Estimated by a model fitted to DFT

crystal  symmetry  system  theory  remark  result
diamond cubic Si  Fd-3m  Pt on Si's site next to interstitial Mn  ML-predicted HSE06  shallow levels aren't counted  +2/+1 level below the conduction band minimum 1.1 eV
cubic GaSb  -  1NN complex of one Cl atom in place of a host Sb atom with the Be interstitial  surrogate HSE06  -  binding energy with the Fermi level at the valence band's top 0.05 eV
alpha-Al2O3  -  vanadium interstitial next to a Sn-for-Al substitution  surrogate HSE  shallow levels aren't counted  transition level above valence band (+2/+1) 4.77 eV
4H-SiC  P63mc  interstitial Mn directly beside an empty Si lattice site  ML-HSE06  -  pair binding energy (v_Si(-1) + Mn_i(+1) → v_Si–Mn_i(0)) 4.55 eV